Neural-network predictions:

crystal	symmetry	system	functional	remark	result
Pd12Cu3Al	P4/mmm	-	ML-DFT (r2SCAN)	-	resistivity ρ at 300 K 13 micro-ohm cm
KTaO3/YIn0.75Lu0.25O3 on KTa0.5Nb0.5O3(001)	-	-	an ML model of a dielectric-dependent hybrid + SOC	this method failed a lab check	conduction band step from the first layer to the second layer 1.7 eV
V2Cu2CsO7F	Amm2	-	ML-r2SCAN+U	without LO-TO splitting	highest-frequency Γ mode without LO–TO splitting 982 cm⁻¹
indium(101)/ML α-In2Se3 (octahedral indium down) junction	-	-	ML-r2SCAN+rVV10	-	ideal work of separation (unrelaxed) 0.5 J m⁻²
magnesium aluminate (001) (spinel structure)–Cu3Au(111) interface	-	-	ML-r2SCAN+rVV10 with HSE06 band edges	-	n-type Schottky barrier height 3.5 eV
Si3MnMg	Pm-3m	-	ML-DFT (r2SCAN)	-	shear modulus 52 GPa
strontium aluminate	Ama2	(100) facet, from the bulk band edges	ML-DFT (r2SCAN)	-	E_vac − E_VBM 6.4 eV
titanium nitride (100)/ML MoSSe (S side down) junction	-	-	ML-r2SCAN+rVV10	-	ideal work of separation (unrelaxed) 0.8 J m⁻²